# Estimates from a network trained on simulations for real and hypothetical materials (not first-principles results)

- CsYMnTe₃ (Cmcm): ML-HSE06 estimated E_gap 2.28 eV
- VSb₂ on O-terminated diamond(111): ML-r2SCAN interfacial energy -3.83 J m⁻²
- amorphous SiO2/HfO2 with an oxide layer of 75% Po and 25% Lu: ML-r2SCAN (remark: a learned potential made the glass; this method failed a lab check; the HfO2 is largely crystalline) Vt shift -0.772 V
- AlN (P6₃mc), Si(Al): ML-HSE06 (remark: further charges may be stable) charge-state transition level (+1/0) referenced to the VBM 5.41 eV
- K₂BiPaO₆ (P23): ML-r2SCAN elastic shear modulus 46.5 GPa
- Y₁₆CoTe₇O₄₈ (P1): ML-r2SCAN bulk modulus B0 144 GPa
- GaCl₃ (I4₁32): ML-r2SCAN elastic shear modulus 6.5 GPa
- In₂SnO₄(010) surface (Ama2), from the bulk band edges: ML-r2SCAN ionization potential (IP) 5.67 eV